A fitted model's guesses for real and hypothetical materials.

- a-La₂O₃–B₂O₃–Al₂O₃–SiO₂ (28.8 mol% La₂O₃, 25.4 mol% B₂O₃, 15.3 mol% Al₂O₃, 30.5 mol% SiO₂): ML-r2SCAN+rVV10 (remark: a learned potential made the glass) mass density (ρ) 4.14 g cm⁻³
- Au(K) alloy at 550 K: ML-r2SCAN grain boundary segregation free energy -0.98 eV
- RbTl₂F₃ (Pmc2₁, no. 26), evaluated at temperature T = 300 K: ML-r2SCAN lattice thermal conductivity without isotope scattering 0.60 W/(m K)
- BaSr₂GaO₄F (I4/mcm, no. 140), Ga vacancy (V_Ga): ML-r2SCAN with HSE06 band edges (remark: further charges may be stable) E(+1/0) - E_VBM 1.59 eV
- film of orthorhombic LiC(011) on rhombohedral Bi₂Te₃(0001): ML-r2SCAN+rVV10 (remark: this method failed a lab check) ideal work of separation 0.22 J/m^2
- TbAsO₄ (I4₁/amd, no. 141): ML-r2SCAN average electron effective mass 0.48 m_0
- tetragonal ScVO₄(101)/trigonal Mg₄Ta₂O₉(0001): ML-r2SCAN+rVV10 with HSE06 band edges valence band offset E_v(ScVO₄) − E_v(Mg₄Ta₂O₉) -0.21 eV
- Ni₄MnRe₂As₄WO₂₆ (P3, no. 143): ML-r2SCAN+U+rVV10 enthalpy of formation -1.54 eV per atom
- a-Ge₁₇Te₃₁Se₅₂ (at.%): ML-r2SCAN+rVV10 (remark: a learned potential made the glass) energy of formation from the elements -0.06 eV per atom
- Au(001)–CaWO₄(112) interface: ML-r2SCAN+rVV10 with HSE06 band edges n-type Schottky barrier height 1.97 eV
- Si₀.₇₅Ge₀.₂₅–Si₀.₃₇₅Ge₀.₆₂₅ heterointerface on Si(001): ML-HSE06 + spin-orbit coupling (remark: this method failed a lab check) conduction band offset E_c(Si₀.₃₇₅Ge₀.₆₂₅) − E_c(Si₀.₇₅Ge₀.₂₅) 0.15 eV
- NaFe₂GeN (Cmcm, no. 63), (0 2 1) face: ML-r2SCAN surface formation energy 1.18 J/m^2
- La₂Hg₃W₃SeO₁₈ (P3₁, no. 144): ML-r2SCAN effective mass of holes 6.0 m_0
- a-La₀.₈₆Zr₀.₁₄O₁.₄₃N₀.₀₉: ML-r2SCAN+rVV10 (remark: a learned potential made the glass) energy of formation from the elements -3.53 eV per atom
- Ba₃CdNi₄O₁₁ (Cmc2₁, no. 36): ML-r2SCAN+U (remark: without LO-TO splitting) ω_max(Γ) 690 1/cm
- NiGd2SnO6 (R3), (11-20) surface: ML-r2SCAN+U surface formation energy 1.40 J/m^2